According to ML-r²SCAN+rVV10 with HSE06 band edges, K(110)/MgF₂(110) has a φ_Bn of 1.3 eV.